Machine-learning estimates, not calculations

ML-r2SCAN+rVV10 run on Na(110) on TiSi2(001) (C49 structure) (remark: this method has passed no lab check, and failed one on pairs that react) finished: work of separation = 1.03 J/m2
ML-r2SCAN+rVV10 run on TaAs (101) on PbS (110) (remark: this method failed a lab check: work of separation) finished: work of separation = 1.04 J/m2
ML-r2SCAN+rVV10 run on Li2S (110) on GdTaO4 (001) finished: work of separation = 0.92 J/m2
ML-r2SCAN+rVV10 run on BeTe (110) on Mg2Sn (110) finished: work of separation = 0.32 J/m2
ML-r2SCAN+rVV10 run on Ta2N (10-10) on Sn2S3 (001) (remark: this method failed a lab check: work of separation) finished: work of separation = 2.55 J/m2
ML-r2SCAN+rVV10 run on PtIn2 (110) on NaRhO2 (10-14) (remark: this method failed a lab check: work of separation) finished: work of separation = 1.53 J/m2
ML-r2SCAN+rVV10 run on Y2BiO2 (103) on BaMg2As2 (0001) (remark: this method failed a lab check: work of separation) finished: work of separation = 1.04 J/m2
ML-r2SCAN+rVV10 run on Sc2O2S (0001) on Sb2Te2Se (0001) finished: work of separation = 0.24 J/m2
ML-r2SCAN+rVV10 run on Ti3Al (10-10) on CuAlTe2 (110) (remark: this method failed a lab check: work of separation) finished: work of separation = 2.17 J/m2
ML-r2SCAN+rVV10 run on HoRh (110) on GaF3 (0001) (remark: this method failed a lab check: work of separation) finished: work of separation = 2.82 J/m2
ML-r2SCAN+rVV10 run on NiSi (111) on Nb (110) finished: work of separation = 4.1 J/m2
ML-r2SCAN+rVV10 run on interface between CuPd (110) and B-terminated CuAl2-structured Ta2B (001) (remark: this method has passed no lab check, and failed one on pairs that react) finished: work of separation = 4 J/m2